Estimates, from a fitted model

Columns: ML-estimated melting temperature T_m [kelvins]; ML-estimated Debye characteristic temperature [K]; ML-estimated modulus of rigidity [GPa]; ML-estimated volume per atom [Å³]; ML-estimated total thermal conductivity [W/(m K)]
LiTaS2: 1767 374 62 15.42 7.4
Nb3Se5 (Pnma): 1613 234 41.3 20.1 2.06
NbSr7Si2N9: 1857 380 44.4 16.40 1.79
HgDy2O4: 1897 275 44.9 14.94 2.66
Rh2Sc: 1933 347 71 16.02 22.0
Na8PbS6: 1063 271 15.4 23.3 1.31
RbAlI4: 602 101 4.50 44.8 0.462
Sn26Ir8In9: 1002 216 36.1 23.0 12.7